| formula | space group | case | functional | remark | result |
|---|---|---|---|---|---|
| MoO2Cl2 | No. 166 | - | ML-r2SCAN+rVV10 shifted to the HSE06 gap | - | refractive index at 589 nm 2.4 |
| MgPdTeO6 | No. 102 | absolute temperature 300 K | ML-DFT-r2SCAN | - | heat capacity weighted anharmonic linewidth percent of frequency 0.7 |
| K6AcCe3Sc2Te12 | P42/nnm | - | ML-r2SCAN+rVV10 | - | volume 36 Å³/atom |
| Sr2GaSi6Pt | No. 47 | - | ML-DFT-r2SCAN | - | highest plasma frequency 4.2 eV |
| In0.4375Al0.375Ga0.1875As/Ga0.125Al0.875Sb heterojunction, coherently strained to (001)-oriented InP | - | - | ML-HSE06+SOC | - | predicted second layer's gap 1.0 eV |
| R-3m KTbS2(10-11) on Fd-3m ZnCr2O4(110), fit 2 | - | - | ML-r2SCAN+rVV10 with HSE06 band edges | 4f levels left out | conduction offset (film less substrate) -0.5 eV |
| Ca2NiPd3Cl | No. 129 | - | ML-r2SCAN+U+rVV10 | - | lead of parallel spins over the best other order -3 meV per magnetic atom |
| CuGa | No. 51 | - | ML-DFT-r2SCAN | - | Debye temperature of the mean phonon frequency 277 K |
| Ir4Si8B | No. 142 | - | ML-DFT-r2SCAN | - | width of hyperbolic range 0.00 eV |
| AgTa2S4 | P2/m | - | ML-r2SCAN+rVV10 | - | cohesive energy 5.6 eV/atom |
| C4H5CdI3O6 | No. 14 | - | ML-r2SCAN+rVV10 shifted to the HSE06 gap | - | direct absorption at 589 nm 0 per μm |
| Ta2SeS3 | P-6m2 | - | ML-r2SCAN+rVV10 | probably metallic, and in good metals electrons carry most of the heat | minimum lattice thermal conductivity 0.57 W/(m K) |